Estimated by a model fitted to DFT

Task: estimate the ML-predicted r2SCAN+rVV10 result for Pb2ZrTiO6(110) [I4mm] [perovskite (100)] on a MgAl2O4(100) [Fd-3m] substrate.
Answer: work of separation 2.41 J/m²

Q: What does ML-predicted r2SCAN+rVV10 give for I4/mcm Mo5Si3(110) on Pm-3m ZrRh3(111)?
A: The work of separation is 4.7 J/m².

Q: What does ML-predicted r2SCAN+rVV10 give for FeCo(110) [Pm-3m] on a La10Si8O3(10-10) [P6/mmm] substrate?
A: The work of separation is 2.95 J/m².

Q: What does ML-predicted r2SCAN+rVV10 give for AuSn(10-11) [P6_3/mmc] on a SrSe(100) [Fm-3m] substrate (remark: this method failed a lab check: work of separation)?
A: The work of separation is 0.74 J/m².

Q: What does ML-predicted r2SCAN+rVV10 give for Cu3TaSe4(110) [P-43m] on a SnO(001) [P4/nmm] substrate?
A: The work of separation is 0.55 J/m².

Task: estimate the ML-predicted r2SCAN+rVV10 result for CoSi2(110) [Fm-3m] on a Mg2NF(001) [I4_1/amd] substrate (remark: this method failed a lab check: work of separation).
Answer: work of separation 1.25 J/m²

Q: What does ML-predicted r2SCAN+rVV10 give for LuPd(110) [Pm-3m] on a Ni3Ge(110) [Pm-3m] substrate?
A: The work of separation is 4.4 J/m².

Task: estimate the ML-predicted r2SCAN+rVV10 result for P42/mnm MgF2(110) on C2/c YNbO4(22-1).
Answer: work of separation 0.89 J/m²